crystal & symmetry & method & formation energy per atom [eV/atom] \\
\hline
NbCr$_{3}$Sn$_{2}$C$_{2}$ & P3m1 & ML-r2SCAN & -0.1 \\
LuMgTiH$_{7}$ & C2/m & ML-r²SCAN+rVV10 & -0.5 \\
Ba2SeS & Pmmn & ML-r²SCAN+rVV10 & -2.4 \\
HgMoTe2 & P-6m2 & ML-r²SCAN+rVV10 & -0.2 \\
Zr4Sc2Cu2Ag & I4/m & ML-r2SCAN & -0.1 \\
Hg4Te3S & P-43m & ML-r²SCAN+rVV10 & -0.1 \\
KNa2(OH)3 & P21/m & ML-r²SCAN+rVV10 & -1.5 \\
Rb$_{4}$W$_{3}$Mo$_{3}$O$_{20}$ & P2$_{1}$ & ML-r²SCAN+U+rVV10 & -2.2 \\